# ML estimates for real and hypothetical materials

Within ML-r2SCAN+rVV10, non-crystalline Si0.61Ge0.2Al0.11Ca0.08O1.865 (remark: a learned potential made the glass) is found to have a formation energy relative to the pure elements of -2.76 eV atom⁻¹.

Within ML-r2SCAN, Zr6Mn5V6Cr5Si2 [Cm] is found to have a ΔH_f of -0.18 eV atom⁻¹.